| Crystal | Space group | Theory | Estimated band gap [eV] |
|---|---|---|---|
| ScMg3In4 | I4/mmm, No. 139 | ML-r2SCAN meta-GGA | 0.00 |
| MnNb2N3 | P63/mmc, No. 194 | ML-r2SCAN meta-GGA | 0.00 |
| Mg3AlB6O | R3m, No. 160 | ML-r2SCANh | 0.00 |
| Y6CuAg2 | P-62m, No. 189 | ML-r2SCAN+rVV10 | 0.00 |